Surrogate-model predictions

{"formula": "cubic Co2MnSi(110) on tetragonal Ba2OTe(001)", "xc": "ML-estimated r²SCAN+rVV10", "remark": "this method failed a lab check: work of separation", "interface separation energy [J/m2]": 0.77}
{"formula": "tetragonal CuAu(110) on hexagonal Ta5N6(0001)", "xc": "ML-estimated r²SCAN+rVV10", "interface separation energy [J/m2]": 2.71}
{"formula": "I4/mmm In(001) on P-6m2 TaN(10-10)", "xc": "ML-estimated r²SCAN+rVV10", "interface separation energy [J/m2]": 1.1}
{"formula": "C2/m CoGe(110) on P63/mmc Zr2InN(0001)", "xc": "ML-estimated r²SCAN+rVV10", "interface separation energy [J/m2]": 4.36}